Task: estimate the ML-r²SCAN result for Ca2LaAl [P4mm].
Answer: absorption of a small sphere in water (400 to 700 nm) 33.3 μm²/μm³

Q: What does ML-r²SCAN give for ordered Ag₂Te₀.₅S₂.₅ [I4/m]?
A: The absorption of a small sphere in water (400 to 700 nm) is 19.9 μm²/μm³.

Q: What does ML-r²SCAN give for LaPt3Mg2 [P4/mmm]?
A: The absorption of a small sphere in water (400 to 700 nm) is 19.4 μm²/μm³.

Task: estimate the ML-r²SCAN result for intermetallic Ag₆IrCu₁₂ [R3̄].
Answer: absorption of a small sphere in water (400 to 700 nm) 21.7 μm²/μm³